non-crystalline SiYON (25.9 at.% Si, 12.8 at.% Y, 41.7 at.% O and 19.6 at.% N) by ML-DFT-r2SCAN (remark: a learned potential made the glass) -> formation energy -2.6 eV/atom
amorphous Sb54Ta46 oxynitride with 34% N by ML-DFT-r2SCAN (remark: a learned potential made the glass) -> formation energy -1.7 eV/atom
amorphous As54Ta46 oxynitride with 6% N by ML-DFT-r2SCAN (remark: a learned potential made the glass) -> formation energy -2.3 eV/atom
non-crystalline TaSiYON (16.8 at.% Ta, 13.6 at.% Si, 5.4 at.% Y, 38.6 at.% O and 25.7 at.% N) by ML-DFT-r2SCAN (remark: a learned potential made the glass) -> formation energy -2.2 eV/atom
non-crystalline SiMgON (26.8 at.% Si, 13.8 at.% Mg, 43.4 at.% O and 16 at.% N) by ML-DFT-r2SCAN (remark: a learned potential made the glass) -> formation energy -2.4 eV/atom
non-crystalline TaYON (25.6 at.% Ta, 9 at.% Y, 41.2 at.% O and 24.2 at.% N) by ML-DFT-r2SCAN (remark: a learned potential made the glass) -> formation energy -2.3 eV/atom
non-crystalline silicon yttrium oxide (Si$_{0.83}$Y$_{0.17}$O$_{1.915}$) by ML-DFT-r2SCAN (remark: a learned potential made the glass) -> formation energy -3.0 eV/atom
non-crystalline Se-As-Sb (28 at.% As and 8 at.% Sb, balance Se) by ML-r2SCAN+D3 (remark: a learned potential made the glass) -> formation energy 0.0 eV/atom
non-crystalline Ge-As-Te-Se (31 at.% As, 21 at.% Te and 10 at.% Se, balance Ge) by ML-r2SCAN+D3 (remark: a learned potential made the glass) -> formation energy 0.1 eV/atom
amorphous Ge45As20Se19S16 by ML-r2SCAN+D3 (remark: a learned potential made the glass) -> formation energy 0.0 eV/atom
non-crystalline S-As-Sb (26 at.% As and 25 at.% Sb, balance S) by ML-r2SCAN+D3 (remark: a learned potential made the glass) -> formation energy -0.1 eV/atom
amorphous 99SiO2·1Ta2O5 by ML-DFT-r2SCAN (remark: a learned potential made the glass) -> formation energy -2.9 eV/atom
non-crystalline magnesium lanthanum yttrium titanium oxide (La/(Mg+La+Y+Ti) = 0.24, Y/(Mg+La+Y+Ti) = 0.24, Ti/(Mg+La+Y+Ti) = 0.06) by ML-DFT-r2SCAN (remark: a learned potential made the glass) -> formation energy -3.2 eV/atom
amorphous Sb93Sr7 oxide by ML-DFT-r2SCAN (remark: a learned potential made the glass) -> formation energy -1.8 eV/atom
non-crystalline scandium tellurium tantalum oxide (Te/(Sc+Te+Ta) = 0.4, Ta/(Sc+Te+Ta) = 0.05) by ML-DFT-r2SCAN (remark: a learned potential made the glass) -> formation energy -2.5 eV/atom
non-crystalline SiYON (26.3 at.% Si, 10.2 at.% Y, 54.6 at.% O and 8.9 at.% N) by ML-DFT-r2SCAN (remark: a learned potential made the glass) -> formation energy -2.9 eV/atom